These calculated values have been blurred a little, so none is exact

Within approximate HSE06, the nearest-neighbour configuration of substitutional As on the Si site and one Se atom in place of a host Si atom in silicon is found to have a (+1/0) level measured from the valence band maximum of 0.9 eV. Within approximate HSE06, the scandium vacancy beside aluminum at a scandium site in bixbyite Sc2O3 (remark: the host may rearrange around Al_Sc–v_Sc(+1)) is found to have a transition level for +1/0 relative to the VBM of 0.75 eV. Within approximate HSE06, the C_O-N_O complex in HfZrO4 [Pc] (an ordered alloy) (remark: a level of C_O–N_O may be missing) is found to have a ε(0/-1) above the valence band maximum of 4.07 eV. The nearest-neighbour configuration of one C atom in an interstitial position and the Ge-on-Si substitution in 4H-SiC was studied in approximate HSE06, where its ε(-1/-2) referenced to the valence band edge equals 2.62 eV. Within approximate HSE06, substitutional C on the O site as a nearest neighbour of a single Fe atom replacing Ga in beta-Ga2O3 [C2/m] is found to have a (0/-1) level measured from the valence band maximum of 4.27 eV.